ML estimates for materials that may not exist (not first-principles results):

Q: What does an ML model of a dielectric-dependent hybrid + spin-orbit coupling give for NaTaO₃/BaZrₓTi₁₋ₓO₃ (x = 0.5), pseudomorphic on GdScO₃(001) (remark: this method failed a lab check)?
A: The valence band offset (NaTaO₃ relative to BaZr₀.₅Ti₀.₅O₃) is -0.07 eV.

Q: What does ML-HSE06 + spin-orbit coupling give for InₓGa₁₋ₓSb (x = 0.0625)/AlAs₁₋ₓSbₓ (x = 0.9375), pseudomorphic on GaSb(001) (remark: this method failed a lab check)?
A: The valence band offset (In₀.₀₆₂₅Ga₀.₉₃₇₅Sb relative to AlAs₀.₀₆₂₅Sb₀.₉₃₇₅) is 0.51 eV.

Q: What does ML-DFT-r2SCAN give for the neutral point defect V_P in Nb₂GeP (space group P6₃/mmc, No. 194) (P-rich growth conditions)?
A: The defect formation enthalpy ΔH_f is 3.40 eV.

Q: What does ML-r2SCAN+rVV10 give for the (010) surface plane of NaCuAl₂S₄ (space group Pc, No. 7)?
A: The ionization potential (IP) is 5.02 eV.

Task: estimate the ML-r2SCAN+rVV10 result for the Ta (110)/Si₂N₂O (010) interface (remark: this method failed a lab check).
Answer: ideal work of separation 3.12 J m⁻²

Task: estimate the ML-r2SCAN+rVV10 result for amorphous Mg70Si30 oxide (remark: a learned potential made the glass).
Answer: E 112 GPa

Task: estimate the ML-r2SCAN+rVV10 with HSE06 band edges result for Pm-3m ThRh3(100) on F-43m GaAs(110) (remark: this method failed a lab check).
Answer: n-type SBH 0.77 eV

Task: estimate the ML-DFT-r2SCAN result for BaMgPd₂Ge (space group I-4m2, No. 119).
Answer: bare plasma frequency ω_pl 4.33 eV

Q: What does ML-DFT-r2SCAN give for K₃RuH₇ (space group Fmm2, No. 42)?
A: The estimated E_gap is 3.02 eV.

Q: What does ML-DFT-r2SCAN give for the (301) surface plane of Ce₄Mg₄ScCd (space group P4/mbm, No. 127)?
A: The work function φ is 3.21 eV.

Q: What does ML-DFT-r2SCAN give for Ca₃Sn₂Ti₄O₁₄ (space group C2/c, No. 15)?
A: The hole eff. mass is 6.7 m0.

Task: estimate the ML-r2SCAN with HSE06 band edges result for the point defect V_Au in AuTaO₃ (space group C2/m, No. 12) (remark: further charges may be stable).
Answer: acceptor ionization energy (0/−1) 0.34 eV